Predictions of a model fitted to DFT (not simulated directly)

We ran ML-r²SCAN+rVV10 on C12H15Cl2NO4 (P-1, no. 2) and found that its average electron effective mass is 8.7 m₀. When Sn13O10I6 (C2/c, no. 15) is calculated with ML-r²SCAN, the average electron effective mass is 0.72 m₀. When Ga5O6(PO4) (P2_12_12_1, no. 19) is calculated with ML-r²SCAN, the average electron effective mass is 0.35 m₀. When Rb4NaNb5O15 (Pm, no. 6) is calculated with ML-r²SCAN, the average electron effective mass is 0.70 m₀. We ran ML-r²SCAN on KTeOF3 (P42/n) and found that its average electron effective mass is 1.80 m₀. We ran ML-r²SCAN+rVV10 on Sr5Ca15Sb6S8N2 (C2/m, no. 12) and found that its average electron effective mass is 0.51 m₀. When FrK3FePtF11 (C2/c, no. 15) is calculated with ML-r²SCAN, the average electron effective mass is 24.9 m₀. We ran ML-r²SCAN+U on LiCr2F6 (Pc, no. 7) and found that its average electron effective mass is 11.9 m₀. When Sr16V12O39 (P1, no. 1) is calculated with ML-r²SCAN+U, the average electron effective mass is 2.8 m₀. When BaZrSnSe4 (P-42m, no. 111) is calculated with ML-r²SCAN+rVV10, the average electron effective mass is 0.49 m₀. When Ba3GeSe4 (Pmm2, no. 25) is calculated with ML-r²SCAN+rVV10, the average electron effective mass is 0.47 m₀. We ran ML-r²SCAN+U on Ba5AlMo2O11 (P4/nmm, no. 129) and found that its average electron effective mass is 1.60 m₀.